Estimated by a model fitted to DFT

ML-predicted DFT-HSE06 predicts that a Si atom occupying a Zn lattice site next to N in an interstitial position in wurtzite zinc oxide (remark: shallow levels aren't counted) has a (2+/+) double donor level below the conduction band of 2.12 eV.
ML-estimated DFT-HSE06 gives an O atom occupying a S lattice site next to a Sn atom occupying a Mo lattice site in molybdenite (molybdenum disulfide) (P6_3/mmc) (remark: shallow levels aren't counted) a (0/-) acceptor level below the conduction band of 1.24 eV.
ML-predicted DFT-HSE06 predicts that a Hf atom occupying an Al lattice site next to a Te atom occupying an O lattice site in sapphire (alumina) (remark: shallow levels aren't counted) has a (3+/2+) triple donor level below the conduction band of 6.77 eV.
surrogate DFT-HSE06 gives a Zn atom occupying a Si lattice site next to C in an interstitial position in Si2N2O (disilicon dinitride oxide) (Cmc2_1) (remark: shallow levels aren't counted) a (-/2-) double acceptor level below the conduction band of 2.29 eV.
ML-estimated DFT-HSE06 gives a P atom occupying a Hf lattice site next to a P atom occupying an O lattice site in monoclinic hafnium oxide (remark: shallow levels aren't counted) a (6+/4+) transition level below the conduction band of 4.18 eV.
estimated DFT-HSE06 gives an As atom occupying an In lattice site next to a Be atom occupying an In lattice site in bixbyite indium oxide (Ia-3) (remark: shallow levels aren't counted) a (2+/+) double donor level below the conduction band of 1.94 eV.
surrogate DFT-HSE06 gives a Na atom occupying a La lattice site next to a Na atom occupying a La lattice site in rhombohedral lanthanum aluminate (R-3c) (remark: shallow levels aren't counted) a (0/-) acceptor level below the conduction band of 4.84 eV.
estimated DFT-HSE06 gives a Se atom occupying a N lattice site next to a N monovacancy in hexagonal gallium nitride (remark: shallow levels aren't counted) a (2+/+) double donor level below the conduction band of 0.8 eV.
surrogate DFT-HSE06 predicts that Mn on Cd's site next to interstitial H in zinc-blende CdTe (F-43m) (remark: shallow levels aren't counted) has a (+/0) donor level below the conduction band of 0.76 eV.